Surrogate-model predictions

β-trisilicon tetranitride, B interstitial migration, +3 charge state
functional: surrogate HSE06
migration barrier: 0.66 eV